Compound & Symmetry & Theory & Static dielectric constant ε$_{0}$ \\
\hline
IrSi$_{2}$O$_{6}$ & Cm & ML-DFT-r2SCAN & 5.69 \\